Surrogate-model predictions

| Compound | Symmetry | System | Method | Result |
|---|---|---|---|---|
| SiC | P63mc | Bi migration by the vacancy mechanism, 4H, on Si's site, paired with a vacancy of Si, charge 0 | estimated HSE06 | migration barrier 5.7 eV |
| La2O3 | P-3m1 | O-site As with an adjacent O vacancy in charge state +1, hexagonal | estimated r2SCAN | activation energy for migration 1.97 eV |
| ZrO2 | - | Ta_i carrying total charge +3, tetragonal | ML-r2SCAN | hopping barrier for long-range diffusion 2.02 eV |
| TiO2 | P42/mnm | Co migration by the interstitial mechanism, rutile, charge 0 | ML-predicted r2SCAN | kinetic barrier to long-range diffusion 0.5 eV |